To the reader: each result here is what a machine-learned model estimates the named functional would give, not a calculation or measurement. Some random noise has been added.

In the estimated HSE06 description of ZrSiO4 (I41/amd) with the Ba-on-Zr substitution sitting right next to the Nb-on-Si substitution, the binding energy (separated minus paired, all defects neutral) is about 5.06 eV.
Our estimated HSE06 estimate of the association energy (energy released on pairing, with all species neutral) for a complex of one As atom in place of a host Te atom and Br at a site normally held by Te at nearest-neighbour separation in CdTe is 1.3 eV.
According to estimated HSE06, the pairwise binding energy for a single N adatom and Ga substituting for W on neighbouring sites in monolayer WSe2 (remark: all defects neutral) equals about 1.3 eV.
The estimated HSE06 number for the pair binding energy of a single Y atom replacing Zr as a nearest neighbour of the Mo interstitial in monoclinic ZrO2 (remark: all defects neutral) is 5.0 eV.
In the case of the nearest-neighbour pair of S at an interstitial site and Te occupying one O site in crystalline InGaZnO4, with Ga and Zn ordered in rows, the defect binding energy (pair and separate parts all uncharged, positive means bound) from estimated HSE06 is -0.3 eV.
Modelling a complex of the Li interstitial and a vacant Sr site at nearest-neighbour separation in tetragonal SrTiO3 with estimated HSE06, one finds that the association energy (energy released on pairing, with all species neutral) is 4.44 eV.
The estimated HSE06 result for the pair binding energy of an interstitial Na atom as a nearest neighbour of the Nb interstitial in hafnon, HfSiO4 (remark: all defects neutral) is 0.8 eV.
Modelling the Zn vacancy in the first coordination shell of a single N interstitial in InGaZnO4 with estimated HSE06, one finds that the neutral-state binding energy is 3.66 eV.
The value we adopt for the estimated HSE06 pair binding energy (neutral charge states, negative if unbound) of the first-neighbour pair formed by Bi occupying one Ti site and an interstitial Hf atom in SrTiO3 is 1.57 eV.
With the estimated HSE06 functional, the neutral-pair binding energy (positive when the pair is more stable than its separate neutral parts) for substitutional Cl on the O site immediately neighbouring an extra Ti atom between lattice sites in MgO (Fm-3m) works out to about 0.1 eV.
[estimated HSE06] The neutral complex binding energy for a defect pair in zircon, ZrSiO4 with an extra Ti atom between lattice sites next to an extra Ru atom between lattice sites is about 0.62 eV.
Within estimated HSE06, the neutral-pair binding energy for rutile SnO2 with a single Ag interstitial sitting right next to vanadium on the Sn sublattice comes to 0.7 eV.
In the estimated HSE06 description of the Hf-on-In substitution as a nearest neighbour of Pd at a site normally held by In in zinc-blende InP, the neutral-pair binding energy (positive when the pair is more stable than its separate neutral parts) is 1.0 eV.
For La substituting for C with one Ag atom in place of a host C atom as its nearest neighbour in diamond (remark: all defects neutral), estimated HSE06 gives the binding energy as 1.1 eV.
Next is the Zn interstitial directly beside the As_P substitutional defect in zinc-blende GaP, where estimated HSE06 puts the neutral binding energy (referenced to the two isolated neutral defects, positive if pairing is favoured) at 0.7 eV.
